Rough figures, taken from calculations and perturbed at random.

With the approximate HSE06 functional, the metastable E_c − ε(0/-1) for a pair made of La incorporated on the Hf sublattice and an interstitial F atom in monoclinic hafnia (remark: the host may rearrange around La_Hf–F_i(0)) works out to 3.4 eV.
Entry for Ge hopping between interstitial positions in cuprite copper(I) oxide (q=+2): approximate r2SCAN E_m (3D) = about 0.60 eV.
For Cd2SeTe (001) covered by Tb (remark: this method failed a lab check: a barrier's change between two contacts on one III–V crystal; this method failed a lab check: a barrier's change between two nitrides or other such compounds on Si or Ge; 4f levels left out), the n-SBH at the approximate r2SCAN with HSE06 band edges level of theory is -0.26 eV.
The E_seg relative to the bulk that approximate r2SCAN (VASP, relaxed, spin orbit: False) assigns to substitutional In on Si site 2 of plane 3, with 4 Si nearest neighbors, in sample 3 of an amorphous Ni0.50Si0.50 contact to Si is about -0.2 eV.
